Within ML-r²SCAN+rVV10, a-Zn0.6Ga0.17Si0.15In0.08Ox (remark: a learned potential made the glass) is found to have a mass density of 5.03 g/cc. a film of Co (0001) on Ni2Si (100) (Co2Si type) was studied in ML-r²SCAN+rVV10 (remark: this method failed a lab check), where its ideal work of separation (W_sep) equals 3.84 J/m^2. Within ML-r²SCAN+rVV10, Pm-3m BaSnO3 (100) covered by F-43m InSb (111)A (remark: this method failed a lab check) is found to have a separation work of 1.09 J/m^2. a-Al0.58Zr0.19Hf0.13Ba0.1Ox was studied in ML-r²SCAN+rVV10 (remark: a learned potential made the glass), where its energy of formation ΔE_f equals -3.40 eV per atom. HCaN [Pnma, #62] was studied in ML-r2SCAN, where its static dielectric constant equals 17.4. a stack of two AlSe monolayers was studied in ML-r²SCAN+rVV10 (remark: this method failed a lab check), where its interfacial work of separation equals 0.224 J/m^2. The (100) facet of AuMgGd [F-43m, #216] was studied in ML-RPBE, where its DFT-RPBE adsorption energy E_ads of H equals -0.40 eV. Within ML-r²SCAN on a learned potential's paths, O migration by the vacancy mechanism in CaZrO3 [Pm-3m] (charge: -2, path: the easiest) is found to have a migration barrier of 0.46 eV.